Estimates for ideal, clean interfaces

Compound  Theory  Remark  Ideal work of separation [J/m^2]
P21/m ZrTe3(10-1) on top of Fdd2 Sr3As4(010)  ML-estimated r²SCAN+rVV10  this method failed a lab check: work of separation  0.78
Cr(110) deposited on NaF(110)  ML-estimated r²SCAN+rVV10  this method failed a lab check: a work of adhesion's change between two substrates  0.83
Cmcm ScGe(010) on top of Pnma CaSnO3(001)  ML-estimated r²SCAN+rVV10  this method failed a lab check: work of separation  2.56
Fm-3m Al(110) on P4/nmm BiOBr(001)  ML-estimated r²SCAN+rVV10  this method failed a lab check: work of separation  0.34
P63/mmc TaS2(0001) on top of Pnma NiSi(111)  ML-estimated r²SCAN+rVV10  -  1.71
Fm-3m Co2FeAl(110) on top of I4mm Pb2ZrTiO6(110) [perovskite (100)]  ML-estimated r²SCAN+rVV10  this method failed a lab check: work of separation  1.31
Pm-3m SrMg(110) on top of Fm-3m CoSi2(110)  ML-estimated r²SCAN+rVV10  -  2.37
Fm-3m LaMg3(111) on top of Pmmn Cu3Sn(100)  ML-estimated r²SCAN+rVV10  -  2.14